Q: What does ML-r2SCAN+rVV10 give for Fm-3m SnF3(100) on P-3m1 Co2AlSi2(11-20) (remark: this method failed a lab check)?
A: The work of separation (WoS) is 0.7 J m⁻².

Task: estimate the ML-r2SCAN+rVV10 result for trigonal praseodymium(III) oxide (0001) on top of aluminum arsenide (111)B, fit 2 (remark: this method failed a lab check).
Answer: work of separation (WoS) 1.4 J m⁻²

Task: estimate the ML-r2SCAN+rVV10 result for P63/mcm Ta5N6(0001) on P63/mmc MoS2(0001) (remark: this method failed a lab check).
Answer: work of separation (WoS) 1.5 J m⁻²

Q: What does ML-r2SCAN+rVV10 give for P-4m2 InGaSb2(112) [zincblende (110)] on Pm-3m ThTe(111) (remark: this method failed a lab check)?
A: The work of separation (WoS) is 1.8 J m⁻².

Task: estimate the ML-r2SCAN+rVV10 result for CuAl (11-2) on top of BaAl2Te4 (100) (remark: this method failed a lab check).
Answer: work of separation (WoS) 0.6 J m⁻²

Q: What does ML-r2SCAN+rVV10 give for RbLaO2 (10-14) on top of ferroelectric orthorhombic hafnium oxide (210), fit 3 (remark: this method failed a lab check)?
A: The work of separation (WoS) is 1.6 J m⁻².

Task: estimate the ML-r2SCAN+rVV10 result for tungsten mononitride (10-12) on top of sodium yttrium sulfide (10-14), fit 2 (remark: this method failed a lab check).
Answer: work of separation (WoS) 1.7 J m⁻²

Q: What does ML-r2SCAN+rVV10 give for bcc tungsten (110) on top of copper indium diselenide (110) (remark: this method failed a lab check)?
A: The work of separation (WoS) is 2.4 J m⁻².

Q: What does ML-r2SCAN+rVV10 give for trinickel boride (010) on top of aluminum nitride (11-20) (remark: this method failed a lab check)?
A: The work of separation (WoS) is 2.9 J m⁻².

Q: What does ML-r2SCAN+rVV10 give for Cu2ZnSiTe4 (001) on top of bismuth oxyfluoride (001) (remark: this method failed a lab check)?
A: The work of separation (WoS) is 0.4 J m⁻².

Task: estimate the ML-r2SCAN+rVV10 result for lithium phosphide (0001) on top of boron arsenide (110) (remark: this method failed a lab check).
Answer: work of separation (WoS) 0.6 J m⁻²

Task: estimate the ML-r2SCAN+rVV10 result for AlInAs2 (112) [zincblende (110)] on top of ScAlN2 (110) [wurtzite (10-10)], fit 2 (remark: this method failed a lab check).
Answer: work of separation (WoS) 1.3 J m⁻²